Hf2NTl2 [P6_3/mmc, hexagonal], neutral vacancy on the nitrogen sublattice, N-rich conditions | ML-DFT-r2SCAN | formation energy E_f 4.0 eV
Bi6Ca6HgRh [P2_12_12, orthorhombic] | ML-DFT-HSE06 | predicted electronic band gap 0.0 eV
ZnO(0001)–ZrIr2 interface | ML-DFT-r2SCAN | interfacial energy per unit area (γ_int) -1.8 J/m^2
Ca3Hf2La5N11Re2 [Amm2, orthorhombic] | ML-DFT-r2SCAN | ΔE_f -1.4 eV/atom
Magnéli phase O13V7 | ML-r2SCAN+U | G 99 GPa
TiAl(101) contact on Y6WO12(10-11) | ML-r2SCAN+rVV10 with HSE06 band edges (remark: this method failed a lab check) | n-type Schottky barrier height 0.4 eV
scandium oxyfluoride [C2/c, monoclinic] | ML-DFT-r2SCAN | electronic contribution to the dielectric constant from r2SCAN 3.4
Ba2LaSnSe5 [Cmc21], (110) surface | ML-r2SCAN+rVV10 | surface energy 0.5 J/m^2
Gd7Pt6Rh5Sn [P6_3mc, hexagonal], migration of the gadolinium vacancy, path: the easiest | ML-r2SCAN on a learned potential's paths | E_m 1.6 eV
amorphous Ge32As40Se28 (at.%) | ML-r2SCAN+D3 (remark: a learned potential made the glass) | predicted energy gap excluding band tails 1.3 eV
BaO4Rh2 [Fd-3m, cubic] | ML-DFT-r2SCAN | B_0 151 GPa
Cr8Fe2Li2NiO19 [Pm, monoclinic] | ML-r2SCAN+U | ΔE_f -2.1 eV/atom
single-layer MoSi2N4 supported on Ti2CCl2 | ML-r2SCAN+rVV10 | W_ad (unrelaxed) 0.3 J/m^2
Al(100) contact on TaON(100) | ML-r2SCAN+rVV10 with HSE06 band edges (remark: this method failed a lab check) | n-type Schottky barrier height 0.3 eV
BaCd/a-Al2O3, with 7 O/nm² at the interface | ML-DFT-r2SCAN (remark: a learned potential made the glass; this method failed a lab check) | Φ_m,eff 3.6 eV
Ba3Pt4In7 [C2/m] | ML-DFT-r2SCAN | G 23 GPa
RbHoS2(10-14)/BaSnO3(100) interface, coincidence cell 3 | ML-r2SCAN+rVV10 with HSE06 band edges (remark: 4f levels left out) | valence band offset (film relative to the substrate) 1.9 eV
Al3Ga2HfN2 [P3m1, trigonal] | ML-DFT-r2SCAN | ΔE_f -0.8 eV/atom
As2BaO7Zn [P2_1/c, monoclinic] | ML-DFT-r2SCAN | B_0 58 GPa
huntite (C4CaMg3O12), oxygen self-interstitial | ML-DFT-HSE06 (remark: further charges may be stable) | (0/−1) charge transition level above the VBM 2.8 eV
amorphous B87Co13 oxide | ML-r2SCAN+rVV10 (remark: a learned potential made the glass) | density 2.2 g/cm^3
amorphous Ge33Te43S24 (at.%) | an ML model of a learned potential | density 4.5 g/cm^3
PdS2 [P-1] | ML-evGW0 | predicted electronic band gap 1.2 eV
amorphous Co54H46 (at.%, density 2.050 g/cm³) | ML-r2SCAN+rVV10 (remark: a learned potential made the glass) | E_form 0.2 eV/atom